| crystal | space group | theory | result |
|---|---|---|---|
| Al5 Ba2 Sn3 | Ibam | ML-r2SCAN meta-GGA | Drude plasma energy ħΩ_p 4.12 eV |
| Hf2Ta4W7 | R-3m | ML-r2SCAN meta-GGA | Drude plasma energy ħΩ_p 4.81 eV |
| Pd4AuSn | C2/m | ML-r2SCAN meta-GGA | Drude plasma energy ħΩ_p 5.98 eV |
| Al1 Cu1 Pd2 Zn2 | P2₁2₁2₁ | ML-r2SCAN meta-GGA | Drude plasma energy ħΩ_p 5.95 eV |
| Fe3 Re1 | P1 | ML-r2SCAN meta-GGA | Drude plasma energy ħΩ_p 3.20 eV |
| In1 Y4 | I4/mmm | ML-r2SCAN meta-GGA | Drude plasma energy ħΩ_p 2.49 eV |
| La2Co2Si | R-3m | ML-r²SCAN, from the Fermi surface | ⟨ħω_p⟩ 3.24 eV |
| Al1 Sb3 Ti5 | Cmcm | ML-r²SCAN+rVV10 | Drude plasma energy ħΩ_p 2.02 eV |